{"formula": "Dy2WO5", "sg": "P2/m, #10", "xc": "ML-HSE06 hybrid DFT", "remark": "4f levels left out", "estimated E_g [eV]": 1.2}
{"formula": "Cu2CdSnTeO3", "sg": "Cm", "xc": "ML-HSE06 hybrid DFT", "estimated E_g [eV]": 0.2}
{"formula": "Ba3YH9", "sg": "P-3m1, #164", "xc": "ML-DD-r2SCANH with spin-orbit coupling", "estimated E_g [eV]": 3.2}
{"formula": "cavoite (CaV3O7)", "xc": "ML-HSE06 hybrid DFT", "estimated E_g [eV]": 3.8}
{"formula": "CaCr10NiGe7", "sg": "Pmma, #51", "xc": "ML-HSE06 hybrid DFT", "estimated E_g [eV]": 0.0}
{"formula": "RaSrCa4Mo2O12", "sg": "P21/c, #14", "xc": "ML-HSE06 hybrid DFT", "estimated E_g [eV]": 3.6}
{"formula": "K2NbIO7", "sg": "Imma", "xc": "ML-HSE06 hybrid DFT", "estimated E_g [eV]": 3.3}
{"formula": "Rb2SnGeTe4", "sg": "P21/c", "xc": "ML-HSE06 hybrid DFT", "estimated E_g [eV]": 1.6}
{"formula": "AgGdO2", "sg": "R-3m, #166", "xc": "an ML model of an optimally tuned hybrid with spin-orbit coupling", "estimated E_g [eV]": 4.3}
{"formula": "Cs2Li3GaS4", "sg": "Ibam, #72", "xc": "ML-HSE06 hybrid DFT", "estimated E_g [eV]": 4.3}
{"formula": "BaZnSbH", "sg": "P4/nmm", "xc": "ML-G0W0 with spin-orbit coupling", "estimated E_g [eV]": 0.6}
{"formula": "Tc2SiO6", "sg": "Pbcn, #60", "xc": "ML-HSE06 hybrid DFT", "estimated E_g [eV]": 2.6}
{"formula": "NiBi2", "sg": "C2/m, #12", "xc": "ML-HSE06 hybrid DFT", "estimated E_g [eV]": 0.0}
{"formula": "K4Li2(O2)(SO4)2", "sg": "I4/mmm, #139", "xc": "ML-HSE06 hybrid DFT", "estimated E_g [eV]": 3.9}
{"formula": "Sn15ZnTe16", "sg": "Im-3m, #229", "xc": "ML-HSEsol", "estimated E_g [eV]": 0.0}
{"formula": "Re2MgSi", "sg": "Fm-3m", "xc": "ML-HSE06 hybrid DFT", "estimated E_g [eV]": 0.0}
{"formula": "BaV3Si3MoO16", "sg": "Cmmm, #65", "xc": "ML-HSE06 hybrid DFT", "estimated E_g [eV]": 1.9}
{"formula": "MgIn2O4", "sg": "P213", "xc": "ML-GW (G0W0 from r2SCAN)", "estimated E_g [eV]": 3.8}
{"formula": "MnScGeO5", "sg": "Pnnm", "xc": "ML-HSE06 hybrid DFT", "estimated E_g [eV]": 3.6}
{"formula": "GePaSe", "sg": "I4/mmm, #139", "xc": "ML-HSE06 hybrid DFT", "estimated E_g [eV]": 0.0}
{"formula": "Mn4Po3Se", "sg": "C2, #5", "xc": "ML-HSE06 hybrid DFT", "estimated E_g [eV]": 1.3}
{"formula": "Ag2InBiO4", "sg": "P-3m1", "xc": "ML-G0W0 with spin-orbit coupling", "estimated E_g [eV]": 1.6}
{"formula": "BaCaMgSbAs", "sg": "Cmc21", "xc": "ML-GW (G0W0 from r2SCAN)", "estimated E_g [eV]": 1.7}
{"formula": "ScMgAl2O6", "sg": "P-3m1, #164", "xc": "ML-DD-RSH-CAM with spin-orbit coupling", "estimated E_g [eV]": 3.1}
{"formula": "Na6Tl4Pb2Cl21", "sg": "C2/m, #12", "xc": "ML-HSE06 hybrid DFT", "estimated E_g [eV]": 0.4}
{"formula": "Sc6O2As", "sg": "R-3, #148", "xc": "ML-HSE06 hybrid DFT", "estimated E_g [eV]": 0.0}
{"formula": "Mg2(BO3)I", "sg": "Pnma, #62", "xc": "ML-GW (G0W0 from r2SCAN)", "estimated E_g [eV]": 6.6}
{"formula": "Cs4ZnH3", "sg": "Pmmm, #47", "xc": "ML-HSE06 hybrid DFT", "estimated E_g [eV]": 0.0}
{"formula": "Mn4Zn11TiSe16", "sg": "I-42m, #121", "xc": "ML-HSE06 hybrid DFT", "estimated E_g [eV]": 1.5}
{"formula": "Mg8Zn8OSe8S7", "sg": "Cm, #8", "xc": "ML-HSEsol", "estimated E_g [eV]": 2.9}
{"formula": "La3SbSiTe7", "sg": "P63, #173", "xc": "ML-HSE06 hybrid DFT", "estimated E_g [eV]": 1.2}
{"formula": "Gd3AlC6N12", "sg": "R-3c, #167", "xc": "ML-HSE06 hybrid DFT", "estimated E_g [eV]": 5.0}